# Properties predicted by machine learning for possibly hypothetical materials (not first-principles results)

We ran ML-r²SCAN on BaY2Zr [P21/m] and found that its least unscreened plasma energy over polarisations is 1.4 eV. When Sr2La2Fe3 [I2_13] is calculated with ML-r2SCAN+rVV10, the volume is 28 Å³ per atom. We ran ML-r²SCAN on Y2Ca3Al2 [C2/m] and found that its highest plasma frequency is 2.6 eV. When Cs3CeCrAg2F11 [P2] is calculated with ML-r2SCAN+U shifted to the HSE06 gap, the direct absorption at 589 nm is 0 per μm. We ran ML-r²SCAN on Sr2MgCd3 [Cm] and found that its absorption of a small sphere in water (400 to 700 nm) is 28 μm²/μm³. When the v_N^× defect in Ba2WO3N [Immm] (μ_N at the N-rich limit) is calculated with ML-r²SCAN, the change of net moment is 0.0 μB. When Y2InGa6Ag [P4] is calculated with ML-r²SCAN, the hydrostatic bulk modulus is 74 GPa. We ran ML-r²SCAN on K6InP3 [P1] and found that its estimated least direct gap slope with log volume is -2.7 eV. We ran ML-r²SCAN on Hf5Sb3Te [P63/mcm] and found that its reflectance (450 nm) is 43 %. We ran ML-r2SCAN shifted to the HSE06 gap on Sr2RhO2Cl [R-3m] and found that its estimated onset above band gap is 0.09 eV. When Be3Ge2O7 [P2_1] (at T = 300 K) is calculated with ML-r²SCAN, the isochoric heat capacity is 2.6 MJ/(m³ K). When CaSnF5 [C2/c] is calculated with ML-r²SCAN, the hydrostatic bulk modulus is 53 GPa.